Learned estimates of DFT results for materials that may not exist (not simulated directly).

Formula; Space group; Case; Method; Ionization potential [eV]
GdAg3Se3; R-3; (01-12) surface; ML-r2SCAN; 5.35